- Mg2 N3 P1 Si2 (space group C2, monoclinic): ML-r2SCANh high-frequency dielectric constant 4.93
- Er2 S2 Sc1 Se2 Te2 Y1 (space group C222₁, orthorhombic): ML-r2SCAN and r2SCAN+rVV10 high-frequency dielectric constant 7.74
- Al1 As6 Li1 Mg1 Si3 (space group P2₁, monoclinic): ML-HSE06, on the structure from r2SCANh HSE06 electronic dielectric constant 8.7
- CsAsP2 (space group P21/c): ML-HSE06 hybrid DFT high-frequency dielectric constant 5.47
- B4 Ca2 Mn1 O12 Pd1 (space group R3̄, rhombohedral): ML-HSE06, on the structure from r2SCAN+U high-frequency dielectric constant 4.26
- Li1 Mn1 O5 P1 (space group P1̄, triclinic): ML-r2SCAN+U and HSE06 high-frequency dielectric constant 4.51
- Ag16 Rb8 S9 Se3 (space group Fm3̄m, cubic): ML-HSE06 hybrid DFT high-frequency dielectric constant 4.95
- Cr4 Mg5 O24 Re2 (space group P1̄, triclinic): ML-r2SCAN meta-GGA high-frequency dielectric constant 3.08
- Cs1 O18 Si6 Ta2 V3 (space group C2/c, monoclinic): ML-HSE06 hybrid DFT high-frequency dielectric constant 3.36
- Ca1 F2 Se4 Sn2 (space group P3̄m1, trigonal): ML-HSE06 hybrid DFT high-frequency dielectric constant 5.82
- Ca2 Li3 N4 Sb1 (space group C2/m, monoclinic): ML-r2SCAN meta-GGA electronic contribution to the dielectric constant from r2SCAN 5.35
- C₁₈H₁₄O₄ (space group P1̄, triclinic): ML-r2SCAN meta-GGA electronic contribution to the dielectric constant from r2SCAN 3.17
- Cd1 In2 Se4 (space group I4̄, tetragonal): ML-r2SCAN and r2SCAN+rVV10 high-frequency dielectric constant 6.69
- Ge3 Li1 Sb1 Te5 (space group R3m, rhombohedral): ML-HSE06 hybrid DFT high-frequency dielectric constant 26.9
- Mg5TeS4 (space group I4/mmm): ML-HSE06 hybrid DFT high-frequency dielectric constant 5.48
- La1 N4 P1 Zn2 (space group I4̄2m, tetragonal): ML-r2SCAN meta-GGA high-frequency dielectric constant 6.19
- O20 Si6 Sr3 Ti1 W1 (space group P4₂/mnm, tetragonal): ML-HSE06, on the structure from r2SCAN+U HSE06 electronic dielectric constant 2.88
- S6 Sc2 Sr1 Ti1 (space group P2₁/c, monoclinic): ML-r2SCAN meta-GGA high-frequency dielectric constant 8.2
- Mg1 Ni3 O4 (space group P1̄, triclinic): ML-r2SCAN meta-GGA high-frequency dielectric constant 4.98
- Cl9 Fr3 Sb2 (space group P3̄m1, trigonal): ML-r2SCAN and r2SCAN+rVV10 high-frequency dielectric constant 3.61
- Ba3 Ca1 S12 Si4 (space group P2₁/c, monoclinic): ML-HSE06 hybrid DFT high-frequency dielectric constant 4.40
- AcMg(CN2)N (space group R3m): ML-r2SCAN meta-GGA electronic contribution to the dielectric constant from r2SCAN 4.74
- Ba1 Br1 H1 O1 (space group C2/m, monoclinic): ML-r2SCAN meta-GGA high-frequency dielectric constant 2.93
- Al1 Cs1 O2 (space group Fd3̄m, cubic): ML-HSE06 hybrid DFT high-frequency dielectric constant 2.91
- K1 O6 Rb1 V2 (space group I4/m, tetragonal): ML-r2SCAN meta-GGA high-frequency dielectric constant 3.02
- PrPtF7 (space group P21): ML-HSE06 hybrid DFT high-frequency dielectric constant 2.45
- Al4 F24 Li1 Na11 (space group P2₁, monoclinic): ML-r2SCAN meta-GGA high-frequency dielectric constant 1.86
- Ag2 Ge1 S3 Se1 Sr1 (space group P1, triclinic): ML-r2SCAN and r2SCAN+rVV10 high-frequency dielectric constant 6.47
- Cl6 In1 Pd1 V1 (space group P1, triclinic): ML-r2SCAN+U+rVV10 and HSE06 high-frequency dielectric constant 4.19
- Mo1 N3 Sc1 (space group R3m, rhombohedral): ML-r2SCAN meta-GGA electronic contribution to the dielectric constant from r2SCAN 11.9
- BaSrF4 (space group Cmc21): ML-r2SCAN meta-GGA high-frequency dielectric constant 2.20
- Ca3 Gd4 O9 (space group R3, rhombohedral): ML-r2SCAN and HSE06 high-frequency dielectric constant 3.60